Estimated by a model fitted to DFT

cubic SrN2O6(100) on top of TiO2(112) [I4_1/amd] / ML-predicted r²SCAN+rVV10 / work of interfacial separation 0.4 J/m^2
hexagonal Ti2InN(0001) on top of cubic ScSb(100) / ML-predicted r²SCAN+rVV10 / work of interfacial separation 2.83 J/m^2
hexagonal Co(0001) on top of cubic LaPd3(110) / ML-predicted r²SCAN+rVV10 / work of interfacial separation 3.06 J/m^2
orthorhombic Ti6Ge5(010) on top of cubic TmAu(100) / ML-predicted r²SCAN+rVV10 / work of interfacial separation 2.86 J/m^2
hcp Os(0001) on top of rhombohedral LaCuO3(11-20) / ML-predicted r²SCAN+rVV10 / work of interfacial separation 2.91 J/m^2
monoclinic Pt3Si(11-1) on top of AlB2-type YbSi2(10-11) / ML-predicted r²SCAN+rVV10 / work of interfacial separation 3.19 J/m^2
I4/m Nb5Te4(100) on P63/m Ti3Se4(10-10) / ML-predicted r²SCAN+rVV10 / work of interfacial separation 1.22 J/m^2
Td-TaIrTe4(001) on top of orthorhombic AuSn4(001) / ML-predicted r²SCAN+rVV10 / work of interfacial separation 0.51 J/m^2
Pnma Ni3B(001) on Pna21 MgSiN2(100) / ML-predicted r²SCAN+rVV10 (remark: this method failed a lab check: work of separation) / work of interfacial separation 3.44 J/m^2
cubic VN(100) on top of tetragonal BiOBr(001) / ML-predicted r²SCAN+rVV10 (remark: this method failed a lab check: work of separation) / work of interfacial separation 0.53 J/m^2
bcc K(111) on top of MoSi2-type TaNi2(110) / ML-predicted r²SCAN+rVV10 / work of interfacial separation 1.13 J/m^2
cubic C(100) on top of pyrochlore Gd2Ti2O7(100) / ML-predicted r²SCAN+rVV10 / work of interfacial separation 1.49 J/m^2
L10 NbIr(110) on top of hcp Tl(10-10) / ML-predicted r²SCAN+rVV10 / work of interfacial separation 2.27 J/m^2
Fe(110) on a rhombohedral MoB2-structured MoB2(10−14) substrate / ML-predicted r²SCAN+rVV10 (remark: this method has passed no lab check, and failed one on pairs that react) / work of separation (WoS) 4.49 J/m^2
hexagonal Pd2Si(0001) on top of monoclinic Nb2O5(100) / ML-predicted r²SCAN+rVV10 (remark: this method failed a lab check: work of separation) / work of interfacial separation 1.14 J/m^2
Fm-3m PtSn2(111) on R-3m Ba2NF(0001) / ML-predicted r²SCAN+rVV10 (remark: this method failed a lab check: work of separation) / work of interfacial separation 0.63 J/m^2
Co(0001) on Si-ended Ti3SiC2(0001) (312 MAX structure) / ML-predicted r²SCAN+rVV10 (remark: this method has passed no lab check, and failed one on pairs that react) / work of separation (WoS) 4.44 J/m^2
cubic Yb(111) on top of trigonal AgScSe2(10-10) / ML-predicted r²SCAN+rVV10 (remark: this method failed a lab check: work of separation) / work of interfacial separation 2.01 J/m^2
half-Heusler YPtSb(110) on top of tetragonal CuInS2(110) / ML-predicted r²SCAN+rVV10 / work of interfacial separation 1.28 J/m^2
cubic CoGa(110) on top of rhombohedral TlBiS2(10-14) / ML-predicted r²SCAN+rVV10 (remark: this method failed a lab check: work of separation) / work of interfacial separation 1.43 J/m^2
Nb(110) on a SiO2(001) (α-cristobalite type) substrate / ML-predicted r²SCAN+rVV10 (remark: this method failed a lab check: a work of adhesion's change between two substrates) / work of separation (WoS) 2.85 J/m^2
tetragonal ZrSiSe(001) on top of tetragonal LaOCl(001) / ML-predicted r²SCAN+rVV10 (remark: this method failed a lab check: work of separation) / work of interfacial separation 0.25 J/m^2
monoclinic Ni3Sn4(001) on top of orthorhombic FeB(210) / ML-predicted r²SCAN+rVV10 / work of interfacial separation 2.52 J/m^2
cubic YSe(100) on top of α-Pt2Si(100) / ML-predicted r²SCAN+rVV10 / work of interfacial separation 2.42 J/m^2